Estimates, from a fitted model

Columns: ML-estimated shear sound velocity [km/s]; ML-estimated bulk modulus K [GPa]; ML-estimated Debye temperature θ_D [kelvin]; ML-estimated melting point [K]; ML-estimated thermal conductivity [W m⁻¹ K⁻¹]
BiH4PO6: 2.24 40 320 760 1.26
In0.96Ga0.04Se (space group R3m, No. 160): 1.66 32 175 1100 5.1
Co4Sb10.48Sn1.52: 2.80 90 297 1100 6.2
Nb14Te5: 3.06 180 367 2100 23.8
Pb0.88Sn0.12Se: 1.89 52 173 1300 1.24
Co3Te: 2.13 90 268 1300 7.7
Hg3As2Se8: 1.40 27 150 740 0.57
LaHo3(CoP)8: 3.49 130 440 1800 14.8
LuRh0.96Co0.04Sb: 2.21 120 243 1800 8.4
Cl3In: 1.57 13 166 680 1.69
Sr3N: 1.62 22 158 1000 29.6
Mg2SbSi2P3: 3.25 72 366 1400 9.1
ZnZrNi2As2: 2.65 120 323 1400 2.41
ScZrTaN3: 4.50 260 595 2900 22.9
Dy(BO2)3: 4.05 160 619 1500 5.5
Zr4YC5: 4.82 200 658 3300 23.6